Approximate values from a learned model (not calculations):

Cu6 Fe1 Ru1 S12 [No. 215]
functional: ML-DFT-r2SCAN
zero-point energy: 41.5 meV/atom